CoMn<sub>2</sub>(PO<sub>4</sub>)<sub>3</sub> (space group C2, no. 5) / ML-HSE06 / high-frequency dielectric constant 3.7
AgTmS<sub>2</sub> (space group R-3m, no. 166) / ML-HSE06 / high-frequency dielectric constant 5.8
CaCe3Y6Be2O18 (space group P1) / ML-r²SCAN / high-frequency dielectric constant 4.4
NaRaPO<sub>4</sub> (space group Cm, no. 8) / ML-r²SCAN / optical dielectric constant calculated with r2SCAN 2.6
Sr<sub>2</sub>Cd<sub>20</sub>Hg<sub>3</sub>Te<sub>25</sub> (space group Ccce, no. 68) / ML-r2SCAN and r2SCAN+rVV10 / high-frequency dielectric constant 8.0
Mg<sub>2</sub>CrWO<sub>6</sub>F<sub>4</sub> (space group P2, no. 3) / ML-HSE06 / high-frequency dielectric constant 2.9
Mg<sub>2</sub>Si<sub>3</sub>O<sub>8</sub> (space group P4<sub>3</sub>32, no. 212) / ML-r²SCAN / high-frequency dielectric constant 2.8
CdInAlSnN4 (space group I-4) / ML-HSE06 / high-frequency dielectric constant 6.1
GaVO<sub>4</sub> (space group P2<sub>1</sub>/c, no. 14) / ML-r2SCAN and HSE06 / high-frequency dielectric constant 3.5
K<sub>8</sub>Ba<sub>7</sub>Cu<sub>8</sub>O<sub>15</sub> (space group Pm, no. 6) / ML-r2SCAN+U and HSE06 / high-frequency dielectric constant 3.4
Ba3UO6 (space group P-1) / ML-HSE06 / high-frequency dielectric constant 3.6
Tl2HgCdInNb3O14 (space group C2/m) / ML-r²SCAN / optical dielectric constant calculated with r2SCAN 6.2